Machine-learning estimates, not calculations

{"formula": "tetragonal Ta2B (001) deposited on tetragonal Hf3Ge2 (100)", "xc": "ML-r2SCAN+rVV10", "work of separation [J/m²]": 3.83}